Estimates, from a fitted model

For each compound: ML-estimated elastic constant C11 [GPa]; ML-estimated highest phonon frequency [cm-1]; ML-estimated melting temperature T_m [K]; ML-estimated linear thermal expansion coefficient [10⁻⁶/K]; ML-estimated ΔH_f [eV/at.]
CGaO4Sr 108, 1500, 1400, 11.9, -2.39
Ba4Br10Cl2Cs3K 37.6, 170, 1000, 37.7, -2.46
Be2SiTe4 66, 530, 1200, 11.0, -0.36
Zr0.3Nb1.7N0.985 432, 610, 2400, 7.2, -1.02
Sm0.6Ca0.4 36.5, 140, 1100, 17.9, -0.06
Cd0.77Mg0.23 70, 170, 640, 29.1, -0.05
DySe4V 92, 320, 1400, 11.7, -1.21
AlPd3 225, 270, 1600, 12.7, -0.67
H2O2Sr 87, 3900, 1000, 14.1, -2.01
Ca3Y 32.4, 170, 1000, 19.8, 0.01
Ge2Zn 99, 240, 650, 14.2, 0.02
BSi 304, 810, 1500, 5.5, -0.07
AgBiCl6K2 40.3, 280, 710, 24.7, -1.45
P42/mnm H2Mn 124, 1600, 1000, 17.8, -0.12
CsEuF5Pd 66, 500, 1100, 20.9, -2.97
Ce1.25La0.75O3 202, 480, 2400, 12.3, -3.78